BGaLi2Se4 (I-4)
functional: ML-DFT-HSE06
static dielectric constant: 7.9

AsNa2NbO6 (C2/c)
functional: ML-DFT-r2SCAN
hole effective mass: 9.3 m_0

HfLaYOxNy glass (Hf:La:Y = 69:19:12, O:N = 49:51)
functional: ML-r2SCAN+rVV10
remark: a learned potential made the glass
Young modulus: 129 GPa

MgO4Sc2 (Imma), at 300 kelvin
functional: ML-DFT-r2SCAN
isotopically pure κph: 21.4 W/mK

bilayer Li2SeO3
functional: ML-r2SCAN+rVV10
remark: this method failed a lab check
W_sep: 0.254 J m⁻²

Ti4N3 (C2/m)
functional: ML-DFT-HSE06
estimated bandgap: 0.00 eV

amorphous Si63Ce37 oxynitride with 32% N
functional: an ML model of a learned potential
specific mass: 3.60 g cm⁻³

Cu2Ge3O8 (C2/m), neutral Cu vacancy, Cu-rich
functional: ML-DFT-r2SCAN
formation energy E_f: 3.59 eV